Surrogate-model predictions

| Crystal | Theory | Remark | W_sep [J/m²] |
|---|---|---|---|
| lanthanum (111)/barium sulfate (100) | ML-predicted r2SCAN+rVV10 | this method failed a lab check: a work of adhesion's change between two substrates | 0.99 |
| Ti2AlN (10-10) deposited on Ni2In3 (01-11) | ML-predicted r2SCAN+rVV10 | - | 1.63 |
| Zr9S2 (001) deposited on CoPt (001) | ML-predicted r2SCAN+rVV10 | - | 4.63 |
| RbNdSe2 (10-14) deposited on hafnium triselenide (001) | ML-predicted r2SCAN+rVV10 | - | 0.36 |
| Ir3Si4 (100) deposited on antimony trisulfide (100) | ML-predicted r2SCAN+rVV10 | this method failed a lab check: work of separation | 1.25 |
| Pm-3m SrHg(111) on P4/mcc NbTe4(100) | ML-predicted r2SCAN+rVV10 | - | 1.81 |
| palladium (100) deposited on aluminum arsenide (110) | ML-predicted r2SCAN+rVV10 | this method failed a lab check: work of separation | 3.05 |
| R-3m MoB2(10-11) on I4/mmm MoSi2(001) | ML-predicted r2SCAN+rVV10 | - | 3.86 |
| thallium (0001)/vanadium carbide (110) | ML-predicted r2SCAN+rVV10 | this method has passed no lab check, and failed one on pairs that react | 1.83 |
| indium sulfide (001) deposited on magnesium germanium nitride (010) | ML-predicted r2SCAN+rVV10 | - | 1.34 |
| cobalt aluminide (110)/Ta-terminated ditantalum nitride (0001) | ML-predicted r2SCAN+rVV10 | this method has passed no lab check, and failed one on pairs that react | 5.04 |
| Hf3AlN (001) deposited on zirconium nitride (100) | ML-predicted r2SCAN+rVV10 | - | 2.49 |
| Fe(110) on ZrSiO4(101) (zircon structure) | ML-predicted r2SCAN+rVV10 | this method failed a lab check: a work of adhesion's change between two substrates | 1.68 |
| magnesium (0001)/dititanium nitride (110) | ML-predicted r2SCAN+rVV10 | this method has passed no lab check, and failed one on pairs that react | 2.2 |
| yttrium tetraboride (110) deposited on hexagonal gallium nitride (10-10) | ML-predicted r2SCAN+rVV10 | this method failed a lab check: work of separation | 2.51 |
| I4/mmm Ba2SnO4(001) on R-3m TlErS2(0001) | ML-predicted r2SCAN+rVV10 | - | 0.23 |
| dinickel silicide (001) deposited on Ge2ON2 (100) | ML-predicted r2SCAN+rVV10 | this method failed a lab check: work of separation | 2.87 |
| P63/mmc Re(0001) on Fm-3m PbSe(100) | ML-predicted r2SCAN+rVV10 | this method failed a lab check: work of separation | 1.75 |
| Immm CsS(011) on P3121 GeO2(10-10) | ML-predicted r2SCAN+rVV10 | - | 0.77 |
| ZrMo2 (111) deposited on tungsten disulfide (0001) | ML-predicted r2SCAN+rVV10 | this method failed a lab check: work of separation | 1.84 |
| I4/mmm ZrH2(101) on I4/mcm Co2B(101) | ML-predicted r2SCAN+rVV10 | - | 3.15 |
| platinum (110) deposited on V2GaC (0001) | ML-predicted r2SCAN+rVV10 | - | 5.95 |
| Pm-3m ScPd3(100) on Pm-3m AuZn(111) | ML-predicted r2SCAN+rVV10 | - | 2.98 |
| Co2Al9 (101) deposited on titanium aluminum carbide 312 (0001) | ML-predicted r2SCAN+rVV10 | - | 4.1 |